In2Y3KSe6 [C2/m]; ML-HSE06+D3; predicted bandgap 1.55 eV
glassy Te0.7Ge0.19Si0.11; ML-r2SCAN+rVV10 (remark: a learned potential made the glass); modulus of elasticity 19.4 GPa